Estimated by a model fitted to DFT

Within surrogate r2SCAN+rVV10, hexagonal LaGa2(0001) covered by η′-Cu6Sn5(001) is found to have a work of separation of 2.29 J/m².

Within surrogate r2SCAN+rVV10, C15 NdPt2(100) covered by cubic Nb3Sn(100) is found to have a work of separation of 4.16 J/m².

Within surrogate r2SCAN+rVV10, Sc(0001)/WB(110) (remark: this method has passed no lab check, and failed one on pairs that react) is found to have a work of separation of 4.16 J/m².

Within surrogate r2SCAN+rVV10, cubic Ba3SnO(111) covered by tetragonal NbP(101) is found to have a work of separation of 2.16 J/m².

Within surrogate r2SCAN+rVV10, orthorhombic ScAlN2(100) [wurtzite (11-20)] covered by orthorhombic Nb2C(100) (remark: this method failed a lab check: work of separation) is found to have a work of separation of 2.5 J/m².

trigonal Co2AlSi2(01-11) covered by monoclinic HfTe3(001) was studied in surrogate r2SCAN+rVV10, where its work of separation equals 0.95 J/m².

tetragonal Ta3B2(110) covered by β-WP2(021) was studied in surrogate r2SCAN+rVV10, where its work of separation equals 4.05 J/m².

Within surrogate r2SCAN+rVV10, delafossite PtCoO2(11-20) covered by cubic V3Ge(100) is found to have a work of separation of 4.54 J/m².

Within surrogate r2SCAN+rVV10, L10 MnPt(110) covered by cubic PtSn2(111) is found to have a work of separation of 2.09 J/m².

Within surrogate r2SCAN+rVV10, orthorhombic PdS2(001) covered by L10 NbIr(110) (remark: this method failed a lab check: work of separation) is found to have a work of separation of 2.57 J/m².

trigonal Ta2C(10-10) covered by C40 TaGe2(10-11) was studied in surrogate r2SCAN+rVV10, where its work of separation equals 4.51 J/m².

Au(111)/Ta2B(101) was studied in surrogate r2SCAN+rVV10 (remark: this method has passed no lab check, and failed one on pairs that react), where its work of separation equals 3.52 J/m².

Within surrogate r2SCAN+rVV10, TiSi2(021) (Cmcm) covered by cubic LaPt2(110) is found to have a work of separation of 3.19 J/m².

Ce(111)/Sc-terminated ScB2(0001) was studied in surrogate r2SCAN+rVV10 (remark: this method has passed no lab check, and failed one on pairs that react), where its work of separation equals 2.23 J/m².

Within surrogate r2SCAN+rVV10, TiSi2(010) (Cmcm) covered by orthorhombic Fe3Al2Si4(001) is found to have a work of separation of 3.74 J/m².

Within surrogate r2SCAN+rVV10, Fd-3m Ge(100) on Pm-3m K3OI(100) is found to have a work of separation of 1.59 J/m².

Within surrogate r2SCAN+rVV10, Cmcm Hf3AlN(001) on Fd-3m MgAl2O4(110) (remark: this method failed a lab check: work of separation) is found to have a work of separation of 1.75 J/m².

I41/amd YSi2(001) on Fddd Sc2Se3(001) was studied in surrogate r2SCAN+rVV10 (remark: this method failed a lab check: work of separation), where its work of separation equals 0.77 J/m².

Within surrogate r2SCAN+rVV10, Pnma PdGe(111) on Pnma ScAlO3(100) (remark: this method failed a lab check: work of separation) is found to have a work of separation of 1.03 J/m².

c-BN(110) covered by trigonal Ni2In3(01-11) was studied in surrogate r2SCAN+rVV10 (remark: this method failed a lab check: work of separation), where its work of separation equals 0.72 J/m².

La(111)/C49-type TiSi2(001) was studied in surrogate r2SCAN+rVV10 (remark: this method has passed no lab check, and failed one on pairs that react), where its work of separation equals 2.61 J/m².

Within surrogate r2SCAN+rVV10, P-62m NaO(10-10) on Fm-3m PbS(110) is found to have a work of separation of 1.28 J/m².

cubic LaMg(100) covered by cubic ZrRu(100) was studied in surrogate r2SCAN+rVV10, where its work of separation equals 3.61 J/m².

Within surrogate r2SCAN+rVV10, Pm-3n V3Si(110) on P6/mmm ScB2(10-11) is found to have a work of separation of 3.85 J/m².

tetragonal CdSnAs2(110) covered by rock-salt InTe(100) was studied in surrogate r2SCAN+rVV10 (remark: this method failed a lab check: work of separation), where its work of separation equals 0.62 J/m².

Within surrogate r2SCAN+rVV10, cubic CuCl(110) covered by orthorhombic Ta3N5(001) is found to have a work of separation of 1.29 J/m².

hexagonal NbAu2(10-11) covered by hexagonal TaSi2(10-10) was studied in surrogate r2SCAN+rVV10, where its work of separation equals 3.27 J/m².

cubic GeTe(100) covered by antiperovskite Ti3InN(111) was studied in surrogate r2SCAN+rVV10 (remark: this method failed a lab check: work of separation), where its work of separation equals 2.26 J/m².

Within surrogate r2SCAN+rVV10, orthorhombic Pt2Ge3(100) covered by B2 HoRh(110) is found to have a work of separation of 3.03 J/m².

Within surrogate r2SCAN+rVV10, trigonal AlPO4(0001) covered by orthorhombic GeF2(011) is found to have a work of separation of 1.56 J/m².

rock-salt HoS(100) covered by hexagonal Co(10-10) was studied in surrogate r2SCAN+rVV10, where its work of separation equals 2.42 J/m².

Within surrogate r2SCAN+rVV10, rhombohedral RbLuO2(0001) covered by antifluorite Na2O(111) is found to have a work of separation of 0.45 J/m².